Approximate values from a learned model (not simulated directly):

We ran ML-DFT (r2SCAN) on orthorhombic La₃CoSi₂ (Pnma) and found that its predicted band gap is 0.00 eV.